Estimates for ideal, clean interfaces

Crystal  Theory  Remark  Result
cubic Ir(100)/orthorhombic ZrPtGe(100) junction  ML-estimated r2SCAN+rVV10  -  interface separation energy 5.61 J/m²
cubic LaS(100)/tetragonal Ta₂Ni(110) junction  ML-estimated r2SCAN+rVV10  -  interface separation energy 2.77 J/m²
orthorhombic RuGa₂(001)/cubic LiI(110) junction  ML-estimated r2SCAN+rVV10  -  interface separation energy 0.9 J/m²
trigonal SrMg₂As₂(10-11)/tetragonal Cu₂CdSiTe₄(001) junction  ML-estimated r2SCAN+rVV10  -  interface separation energy 0.66 J/m²
tetragonal NbP(103)/cubic V(100) junction  ML-estimated r2SCAN+rVV10  -  interface separation energy 4.29 J/m²
cubic PbTe(111)/hexagonal MoSe₂(0001) junction  ML-estimated r2SCAN+rVV10  -  interface separation energy 0.28 J/m²
P-31m BaSb2O6(11-20) on P42/mnm SnO2(101)  ML-estimated r2SCAN+rVV10  -  interface separation energy 1.63 J/m²
cubic YH₂(110)/hexagonal Co(10-11) junction  ML-estimated r2SCAN+rVV10  -  interface separation energy 2.21 J/m²
tetragonal NbRu(101)/trigonal Ho₂O₂Se(0001) junction  ML-estimated r2SCAN+rVV10  this method failed a lab check: work of separation  interface separation energy 2.16 J/m²
orthorhombic ZrSi₂(021)/orthorhombic ZrGe₂(010) junction  ML-estimated r2SCAN+rVV10  -  interface separation energy 2.35 J/m²
cubic GaP(100)/orthorhombic Cs₂S(100) junction  ML-estimated r2SCAN+rVV10  -  interface separation energy 0.75 J/m²
Pt(001)/Si-ended W₅Si₃(110) stack  ML-estimated r2SCAN+rVV10  this method has passed no lab check, and failed one on pairs that react  work of interfacial separation per unit area 4.4 J/m²
cubic CoSi₂(110)/orthorhombic GdAlO₃(100) junction  ML-estimated r2SCAN+rVV10  this method failed a lab check: work of separation  interface separation energy 1.73 J/m²
rhombohedral Ni₃Se₂(10-11)/tetragonal W₅Si₃(100) junction  ML-estimated r2SCAN+rVV10  -  interface separation energy 1.94 J/m²
tetragonal TiH₂(101)/hexagonal NbSe₂(0001) junction  ML-estimated r2SCAN+rVV10  -  interface separation energy 1.14 J/m²
Pa-3 PdSb2(100) on P63/mmc Hf2S(10-12)  ML-estimated r2SCAN+rVV10  -  interface separation energy 2.53 J/m²
cubic CsAu(110)/orthorhombic BaZnOS(110) junction  ML-estimated r2SCAN+rVV10  -  interface separation energy 0.75 J/m²
rhombohedral Ni₃Se₂(10-11)/hexagonal ThNi₂(0001) junction  ML-estimated r2SCAN+rVV10  -  interface separation energy 2.2 J/m²
hexagonal TiB₂(0001)/cubic YNiSb(110) junction  ML-estimated r2SCAN+rVV10  this method failed a lab check: work of separation  interface separation energy 3.46 J/m²
cubic Pd₁₃Te₃(100)/cubic LaSb(100) junction  ML-estimated r2SCAN+rVV10  -  interface separation energy 2.37 J/m²
Ca(001)/B-ended W₂B(001) stack  ML-estimated r2SCAN+rVV10  this method has passed no lab check, and failed one on pairs that react  work of interfacial separation per unit area 2.44 J/m²
I4/mmm TiAl3(001) on Fd-3m ZnCr2O4(100)  ML-estimated r2SCAN+rVV10  this method failed a lab check: work of separation  interface separation energy 2.92 J/m²
monoclinic TaSb₂(10-1)/cubic RuTe₂(100) junction  ML-estimated r2SCAN+rVV10  this method failed a lab check: work of separation  interface separation energy 1.02 J/m²
P63/mmc Be(0001) on R-3m Sr3P2O8(0001)  ML-estimated r2SCAN+rVV10  this method failed a lab check: work of separation  interface separation energy 0.4 J/m²
tetragonal ZrH₂(101)/cubic KH(100) junction  ML-estimated r2SCAN+rVV10  this method failed a lab check: work of separation  interface separation energy 0.58 J/m²
I4/mcm Ir3Si(101) on Fm-3m Ni(100)  ML-estimated r2SCAN+rVV10  -  interface separation energy 4.61 J/m²
cubic Co₂FeAl(111)/hexagonal InN(10-10) junction  ML-estimated r2SCAN+rVV10  this method failed a lab check: work of separation  interface separation energy 2.57 J/m²
Au(111)/OsB₂(210) stack  ML-estimated r2SCAN+rVV10  this method has passed no lab check, and failed one on pairs that react  work of interfacial separation per unit area 2.36 J/m²
Mg(0001) on Zr-ended CaZrO3(010) (orthorhombic perovskite structure)  ML-estimated r2SCAN+rVV10  this method failed a lab check: a work of adhesion's change between two substrates  work of interfacial separation per unit area 0.97 J/m²
W(110)/MgB₂(10−11) stack  ML-estimated r2SCAN+rVV10  this method has passed no lab check, and failed one on pairs that react  work of interfacial separation per unit area 4.27 J/m²
Pt(111)/KCl(110) stack  ML-estimated r2SCAN+rVV10  this method failed a lab check: a work of adhesion's change between two substrates  work of interfacial separation per unit area 0.62 J/m²
cubic Ta(110)/hexagonal TaGe₂(10-10) junction  ML-estimated r2SCAN+rVV10  -  interface separation energy 3.76 J/m²